Within ML-r²SCAN and r²SCAN+rVV10, Ba1 Ca1 Mn2 Pr4 S10 in #140 is found to have an optical dielectric constant of 6.86.
Ag1 B1 Hg2 Mn1 S5 in #82 was studied in ML-r2SCAN, where its ε_∞ (r2SCAN) equals 7.99.
M-fergusonite samarium tantalate was studied in ML-r2SCAN, where its optical dielectric constant equals 4.32.
Within ML-r2SCAN, Bi1 C1 Cl1 O3 in #19 is found to have an optical dielectric constant of 4.05.